Calculated results with some random noise added

Calculations on a nearest-neighbor pair of a magnesium atom occupying a silicon site and carbon in place of one nitrogen atom in β-Si3N4 with approximate HSE06 (remark: C_N–Mg_Si can rearrange into a lower defect) yield a binding energy for all-neutral constituents of 1.8 eV.
With approximate HSE06, we obtain for Hf on the Al site paired with a N vacancy in wurtzite AlN [P63mc] a binding energy with the Fermi level at mid-gap of -0.69 eV.